Neural-network predictions for materials that may not exist (not first-principles results).

Task: estimate the ML-r2SCAN+rVV10 shifted to the HSE06 gap result for orthorhombic SrAgNdTe2Se [Cmcm].
Answer: real part of the refractive index for E ∥ c at 589 nm 3.2